A machine-learned model estimated all of the following values to approximate the stated functional; they are not calculations or measurements. Some random noise has been added.

Turning to substitutional magnesium where LaCu2 meets Ge (110) (remark: an idealized interface), the ML-predicted r²SCAN segregation energy (negative when the best interface site is more stable than a site inside the semiconductor) amounts to -1.72 eV.
The value we adopt for the ML-predicted r²SCAN interface segregation energy (referenced to the dopant inside the semiconductor, negative if the best interface site attracts it) of an interface between W and Si (110) containing manganese at an interstitial site (remark: an idealized interface) is -2.0 eV.
In the ML-predicted r²SCAN description of an interstitial nickel atom at the Ta0.6Si0.4O2.3/Si (100) interface (remark: an idealized interface; a learned potential made the glass), the interface segregation energy is 0.0 eV.
This section concerns one indium atom in place of a host Si atom at the interface of VN on Si (111) (remark: an idealized interface), whose segregation energy per dopant atom in ML-predicted r²SCAN is -0.9 eV.
The ML-predicted r²SCAN data give the interfacial dopant segregation energy for the nitrogen-on-Si substitution at the boundary between SiGe (110) and a film of Zr5Ge3 (remark: an idealized interface) as -4.2 eV.
For the nitrogen interstitial at the boundary between Si (110) and a film of ZrSi2 (remark: an idealized interface), the solute segregation energy (energy with the dopant at its preferred interface site less that with it in the semiconductor) expected from ML-predicted r²SCAN is about -2.17 eV.
If you need the segregation energy (energy change on moving the dopant from inside the semiconductor to its most stable interface site) for interstitial hafnium at the interface between Hf5Si3 and Si (111) (remark: an idealized interface), ML-predicted r²SCAN gives -2.74 eV.
Here the dopant segregation energy (best interface site relative to the semiconductor interior, negative if the interface is preferred) for the B_i defect at the PtSi/Ge (111) interface (remark: an idealized interface) is given by ML-predicted r²SCAN as -2.62 eV.
ML-predicted r²SCAN | sulfur occupying one Ge site in the interfacial region of Zn (hcp)/Ge (100) (remark: an idealized interface) | dopant segregation energy (positive if the dopant prefers the semiconductor interior to every interface site) | -2.85 eV
In the ML-predicted r²SCAN description of the vanadium interstitial located at the SiGe (100)/Tm boundary (remark: an idealized interface), the minimum segregation energy (interface minus semiconductor interior, at the most favourable site) is about -1.7 eV.
ML-predicted r²SCAN predicts the interface segregation energy (referenced to the dopant inside the semiconductor, negative if the best interface site attracts it) for an interstitial tungsten atom at the plane of contact between Ni3Ge and Ge (110) (remark: an idealized interface) to be -3.4 eV.
The ML-predicted r²SCAN dopant segregation energy (best interface site relative to the semiconductor interior, negative if the interface is preferred) for tellurium occupying one Si site at the boundary between SiGe (110) and a film of HfN (rock salt) (remark: an idealized interface) is -2.88 eV.
The entry for a single sulfur atom replacing Si at the plane of contact between LaGe and Si (111) (remark: an idealized interface) records the ML-predicted r²SCAN segregation energy (dopant energy at the best interface site minus that inside the semiconductor) as -3.6 eV.
